Machine-learning estimates for possibly hypothetical materials (not first-principles results).

We ran ML-r²SCAN on Ba1 O6 Pb1 Si2 in P$\bar{1}$, no. 2 and found that its widest gap in the phonon density of states is 115 cm⁻¹.
We ran ML-r2SCAN+rVV10 on Ba2 Se4 Si1 in Ama2, no. 40 and found that its widest gap in the phonon density of states is 140 cm⁻¹.
When Cu2 P1 Ti1 in I4$_1$/amd, no. 141 is calculated with ML-r²SCAN, the widest gap in the phonon density of states is 33 cm⁻¹.
When Ag1 Cd2 In1 S4 in I$\bar{4}$2m, no. 121 is calculated with ML-r2SCAN+rVV10, the widest gap in the phonon density of states is 64 cm⁻¹.